Estimates from a network trained on simulations for materials that may not exist (not calculations)

## ScMgPd4Ga2 (P4/mmm)
ML-DFT-r2SCAN results
reflectance (650 nm): 48.1 %

## Sc4Ir7P6 (Pmmn, #59)
ML-DFT-r2SCAN results
reflectance (650 nm): 45.9 %